To the reader: each result here is what a machine-learned model estimates the named functional would give, not a calculation or measurement. Some random noise has been added.

For the work of separation (relaxed, with the impurity staying on whichever surface gives the lower energy) of an overlayer of Ba(110) on B-ended aluminium diboride-type VB2(0001) with 13.0 atoms of F per square nanometre at the buried interface (remark: not checked against measurements), ML-estimated r2SCAN yields 2.64 J/m².
The short answer is that the ML-estimated r2SCAN+rVV10 work of separation (relaxed separated slabs minus the joined interface, per unit area, with the impurity on its preferred side) for the Mo(110)/V-ended A15-type V3Si(001) interface with B at 4.6 atoms per nm² (remark: this method has passed no lab check, and failed one on pairs that react) is 5.29 J/m2.
The ML-estimated r2SCAN prediction for the relaxed interfacial work of separation of an overlayer of In(101) on Al-ended γ-LiAlO2-type LiAlO2(101) with B at a dose of 6.0e14 cm^-2 at the buried interface (remark: not checked against measurements) is 0.88 J/m2.
The ML-estimated r2SCAN data give the relaxed interfacial work of separation for CuAl2-type Ni2B(101) coated with CuZn(110), with N impurities at 3.1e14 cm⁻² at the boundary (remark: not checked against measurements) as about 2.3 J/m².
With ML-estimated r2SCAN+rVV10, the work of separation (relaxed separated slabs minus the joined interface, per unit area, with the impurity on its preferred side) for the Pd(001)/baddeleyite-type HfO2(111) boundary decorated with a sheet density of 1.1e15 F atoms per cm² (remark: this method failed a lab check: a work of adhesion's change between two substrates) is 1.45 J/m².
We report the ML-estimated r2SCAN work of separation after relaxation for Y2SiO5(-111) (X2 oxyorthosilicate structure) coated with Au(001), with Al at 13.2 atoms per nm² at the boundary (remark: not checked against measurements) as 0.59 J/m2.
For a system consisting of the Ru(0001)-on-Hf-ended HfB2(0001) (aluminium diboride structure) interface carrying 0.44 ML of Al (remark: not checked against measurements), the ML-estimated r2SCAN relaxed work of separation (cost per unit area of detaching the film, with the impurity on the more favourable face) is about 3.3 J/m².
According to ML-estimated r2SCAN, the interfacial work of separation for a film of NiAl(110) on CuAl2-type Ni2B(112) with 3.5e14 atoms/cm² of B at the interface (remark: not checked against measurements) equals 3.0 J/m2.
